{"compound": "amorphous Si41Hf31Ni20La8 oxide", "method": "ML-r2SCAN", "remark": "a learned potential made the glass", "ε_s": 10.6}
{"compound": "β-Al0.5In0.25Ga1.25O3/β-Al1.5In0.5O3 heterojunction (substrate: β-Al0.75Ga1.25O3(−201))", "method": "an ML model of a dielectric-dependent hybrid + spin-orbit coupling", "remark": "this method failed a lab check", "E_c(second layer) - E_c(first layer) [eV]": 0.71}